Estimated by a model fitted to DFT

Crystal  Space group  System  Method  Remark  Result
rutile SnO2  -  Li on Sn's site next to Zn on Sn's site  estimated HSE06  shallow levels aren't counted  -3/-4 thermodynamic level (from VBM) 2.39 eV
diamond-cubic Ge  -  zinc replacing a germanium atom paired with a vacancy on the germanium site  estimated HSE06  shallow levels aren't counted  energy of the -2/-3 transition above the valence band top 0.64 eV
monoclinic HfO2  -  substitutional Si on the Hf site and the Hf_O substitutional defect on neighbouring sites  ML-estimated HSE06  shallow levels aren't counted  (-1/-2) level measured from the valence band maximum 4.92 eV
cubic In2O3  -  germanium substituting for indium paired with a N_i interstitial  ML-HSE06  shallow levels aren't counted  +2/+1 level, VBM-referenced 1.64 eV
zinc-blende GaP  F-43m  Si_Ga-Ta_Ga complex  ML-estimated HSE06  shallow levels aren't counted  +2/+1 charge-state transition energy above the VBM 0.91 eV
wurtzite GaN  P63mc  As_N substitutional defect immediately neighbouring an extra Mn atom between lattice sites  surrogate HSE06  shallow levels aren't counted  +1/0 charge-state transition energy above the VBM 2.44 eV
rhombohedral LaAlO3  -  Mg on Al's site next to Si on La's site  estimated HSE06  shallow levels aren't counted  location of ε(+3/+2) above the valence band edge 0.18 eV
diamond (C)  -  Mg_C-Sr_C pair  surrogate HSE06  shallow levels aren't counted  ε(-1/-2) above the valence band maximum 4.08 eV
wurtzite ZnO  -  nearest-neighbour pair of the P_Zn substitutional defect and Co at an interstitial site  ML-HSE06  shallow levels aren't counted  (+5/+4) level measured from the valence band maximum 0.55 eV
InGaZnO4  P2/m  V_Ga vacancy beside Fe in place of one Ga atom, an ordered alloy  ML-predicted HSE06  shallow levels aren't counted  -2/-3 charge-state transition energy above the VBM 1.87 eV
fluorite CeO2  -  substitutional Y on the Ce site with substitutional Li on the Ce site as its nearest neighbour  ML-predicted HSE06  shallow levels aren't counted  ε(0/-1) − E_V 1.03 eV
bixbyite Sc2O3  -  Ag on Sc's site next to interstitial Ni  ML-HSE06  shallow levels aren't counted  position of the +2/+1 level above the VBM 0.96 eV